| crystal | space group | system | method | remark | result |
|---|---|---|---|---|---|
| SrWO4 | I41/a | interstitial H | ML-HSE06 | further charges may be stable | (0/-) level relative to the valence band maximum 4.69 eV |
| Fr4BaCl6 (francium barium chloride) | R-3c | - | ML-HSE06 | - | estimated band gap 5.84 eV |
| Al3GeZn | C2/m | - | ML-r2SCAN | - | incompressibility 77 GPa |
| Fe-Mg compound Fe3Mg | P63/mmc | - | ML-r2SCAN | - | modulus of elasticity in shear 50 GPa |